We used a machine-learned model to estimate what the named method would give for every value below; these are not calculations or measurements. Some random noise has been added.

Method: estimated HSE06; property: binding energy of the complex (neutral defects, energy released on pairing); structure: interstitial hafnium paired with interstitial silver in wurtzite BeO (P6_3mc, no. 186); value: -0.47 eV.
Evaluating the binding energy of the complex (neutral defects, > 0 is attractive) for a Co-on-Ge substitution paired with a N-on-Si substitution in zinc-blende Si0.5Ge0.5 (an ordered alloy) with estimated HSE06 gives 1.68 eV.
For Cd at the Ga position complexed with Al at the Ga position (Cd<sub>Ga</sub>–Al<sub>Ga</sub>) in beta-gallium oxide (#12), the binding energy for neutral pair from neutral constituents (> 0 is attractive) expected from estimated HSE06 is 0.9 eV.
For reference, the estimated HSE06 binding energy for neutral pair from neutral constituents (> 0 is attractive) for a defect pair of F on the Si site and Mg on the Si site (FSi–MgSi) in zinc blende GeSi (F-43m, an ordered alloy) is 1.3 eV.
Estimated HSE06 predicts the Eb (neutral defects, positive if bound) for a vacancy of O next to interstitial Nb in monoclinic ZrO2 (P21/c) to be 1.1 eV.
With the estimated r2SCAN functional, the segregation energy (energy change on moving the dopant from inside the semiconductor to its most stable interface site) for the Nb_i defect where LaSi meets Ge (110) (remark: an idealized interface) works out to -3.5 eV.
